Estimated by a model fitted to DFT

When N on interstitial sites carrying total charge -1 in HfSiO4 (I41/amd) (zircon-type) is calculated with ML-estimated HSE06, the migration barrier is 1.41 eV.
We ran ML-predicted HSE06 on a Cr interstitial next to an extra, interstitial H atom in germanium (remark: shallow levels aren't counted) and found that its transition level above valence band (+1/0) is 0.43 eV.
When Lu occupying one Zn site paired with the Se_S substitutional defect at nearest-neighbour distance in zinc-blende ZnS is calculated with ML-HSE06 (remark: shallow levels aren't counted), the E_C − ε(+1/0) is 0.22 eV.
When the Be_Mo substitutional defect and the H_i defect on neighbouring sites in bulk 2H-MoS2 is calculated with surrogate HSE06 (remark: shallow levels aren't counted), the ε(-1/-2) − E_V is 0.94 eV.
We ran surrogate HSE06 on Ba at a site normally held by Al adjacent to one Ge atom in place of a host Al atom in 2H-AlN and found that its charge-neutral pair binding energy is 4.39 eV.
We ran ML-HSE06 on Mg on C's site next to Te on C's site in C (Fd-3m) and found that its Fermi-level-dependent binding energy at the valence band's top is 2.93 eV.
We ran ML-HSE06 on Al on In's site next to N on O's site in crystalline InGaZnO4, with Ga and Zn ordered in rows (remark: shallow levels aren't counted) and found that its transition level above valence band (+4/0) is 1.21 eV.
We ran estimated HSE06 on the Ni_W-P_Se pair in 2H-WSe2 and found that its fixed-charge binding energy (q = 0) is 0.32 eV.